Approximate values from a learned model (not first-principles results).

Calculations on Vac(Al)⁰ in La3Al3Cu2 [Cmcm] (aluminum-rich environment) with ML-DFT (r2SCAN) yield a defect formation energy of 1.5 eV.
With ML-DFT (r2SCAN), we obtain for Vac(Sr)⁰ in Sr2SnO4 [Imma] (strontium-rich environment) a defect formation energy of 9.0 eV.
Calculations on Vac(O)⁰ in BaSrBeO3 [P21/c] (oxygen-rich environment) with ML-DFT (r2SCAN) yield a defect formation energy of 6.6 eV.
Calculations on Vac(Ba)⁰ in BaPdAs [I-4m2] (barium-rich environment) with ML-DFT (r2SCAN) yield a defect formation energy of 4.2 eV.
With ML-DFT (r2SCAN), we obtain for a neutral S vacancy in SrAu2SiS4 [I222] (S-rich) a defect formation energy of 2.1 eV.
With ML-DFT (r2SCAN), we obtain for Vac(Si)⁰ in SrSi2O5 [Pnma] (silicon-rich environment) a defect formation energy of 13.1 eV.
With ML-r2SCAN+rVV10, we obtain for a neutral Se vacancy in Au3Ga3Te4Se2 [C2] (Se-rich) a defect formation energy of 2.0 eV.
With ML-DFT (r2SCAN), we obtain for a neutral N vacancy in Ba3Sr3Mg12P8N4 [Fm-3m] (N-rich) a defect formation energy of 3.3 eV.